Estimated by a model fitted to DFT

{"compound": "polar orthorhombic HfO2", "system": "Cu_i interstitial beside Na replacing a Hf atom", "method": "surrogate HSE06", "defect-pair binding energy for Na_Hf(0) + Cu_i(+2) → Na_Hf–Cu_i(+2) [eV]": 0.93}
{"compound": "w-AlN", "system": "As_N-Ga_Al pair", "method": "ML-predicted HSE06", "binding energy of the 0 complex [eV]": 0.14}
{"compound": "romarchite (SnO)", "system": "F in place of one O atom next to Re in place of one Sn atom", "method": "surrogate HSE06", "binding energy (positive if they attract) (Fermi level at mid-gap) [eV]": -0.32}
{"compound": "monoclinic ZrO2", "system": "1NN complex of Hf at a site normally held by Zr with a single Sn atom replacing Zr", "method": "ML-estimated HSE06", "stabilization energy of the pair in Hf_Zr(0) + Sn_Zr(0) → Hf_Zr–Sn_Zr(0) [eV]": 0}
{"compound": "zinc-blende InP", "system": "complex of Al on the In site and a Cd atom occupying an In site", "method": "ML-HSE06", "charge-conserving binding energy for Al_In(0) + Cd_In(-1) → Al_In–Cd_In(-1) [eV]": 0.01}
{"compound": "3C-SiC", "system": "O on C's site next to Sc on C's site", "method": "surrogate HSE06", "E_B (neutral) [eV]": 2.27}
{"compound": "β-Si3N4", "system": "nearest-neighbor pair of interstitial oxygen and a missing nitrogen atom", "method": "surrogate HSE06", "binding energy evaluated at the valence band's top [eV]": 1.93}
{"compound": "α-Ge", "system": "Fe in place of one Ge atom paired with Zn in place of one Ge atom", "method": "estimated HSE06", "binding energy for all-neutral constituents [eV]": 0.39}